Properties predicted by machine learning for real and hypothetical materials:

compound & symmetry & theory & result \\
\hline
Rh2SnZr3(PO4)6 & P1 & ML-r2SCAN+U & minimum phonon thermal conductivity 1.26 W m-1 K-1 \\
cubic Cr1 Mo2 V1 & F$\bar{4}$3m & ML-DFT (r2SCAN) & imaginary part of the dielectric constant due to interband transitions at 1.5 eV 34.7 \\
orthorhombic Au1 Fe1 Pd4 & Pmmm & ML-DFT (r2SCAN) & B/G 3.62 \\
tetragonal Sc2 Sr1 Zn4 & P4$_2$/mnm & ML-DFT (r2SCAN) & C$_{abs}$/V of a small sphere in water (400–700 nm) 21.5 μm²/μm³ \\
Mg2CdTe3 & Fdd2 & ML-DFT (r2SCAN) & hole polaron stabilization energy 32 meV \\
orthorhombic Ca4 Cu1 Ge3 Ir1 Rh5 & Pmm2 & ML-DFT (r2SCAN) & average imaginary part of the interband relative permittivity (800–2500 nm) 33.4 \\
P18H12Bi6NiS4 & P-1 & ML-r2SCAN+rVV10 & B/G 1.72 \\
trigonal O8 P2 Tl2 Zr1 & P$\bar{3}$ & ML-DFT (r2SCAN) & effective mass of electrons along the crystallographic c axis 1.48 m_0 \\